A machine-learned model estimated all of the following values to approximate the stated functional; they are not calculations or measurements. Some random noise has been added.

For the pairwise binding energy for a single Ga vacancy adjacent to B at a site normally held by Ga in crystalline InGaZnO4, with Ga and Zn ordered in rows (remark: all defects neutral), the ML-estimated HSE06 value is 0.6 eV.
Using ML-estimated r2SCAN, we find that the segregation energy (final minus initial energy as the dopant leaves the semiconductor interior for the best interface site) for a substitutional Se atom at the interface of Si(111) with an overlayer of LaGe (remark: an idealized interface) is about -2.85 eV.
With ML-estimated r2SCAN, the interfacial segregation energy (energy at the preferred interface site, taking the semiconductor interior as zero) for interstitial Pt at the interface of Ge(110) with an overlayer of EuSi2 (remark: an idealized interface) is about -4.1 eV.
The entry for SiGe (F-43m) with one Al atom in an interstitial position sitting right next to a single Zn atom replacing Si records the ML-estimated HSE06 neutral binding energy (referenced to the two isolated neutral defects, positive if pairing is favoured) as 2.7 eV.
Property: segregation energy (final minus initial energy as the dopant leaves the semiconductor interior for the best interface site); system: P on the Ge sublattice located at the Ge(001)/Ca5Si3 boundary (remark: an idealized interface); ML-estimated r2SCAN value: about -1.6 eV.
For the work of separation after relaxation of an interface holding C at 0.44 monolayer coverage between Pd(001) and In2O3(110) (bixbyite structure) (remark: this method failed a lab check: a work of adhesion's change between two substrates), ML-estimated r2SCAN+rVV10 yields 1.66 J/m2.
The ML-estimated r2SCAN+rVV10 relaxed work of separation (impurity left on the energetically preferred surface) for the Rh(111)/TiN(001) (rock salt structure) junction incorporating Cl at 10.1 atoms per nm² (remark: this method has passed no lab check, and failed one on pairs that react) is 1.2 J/m².
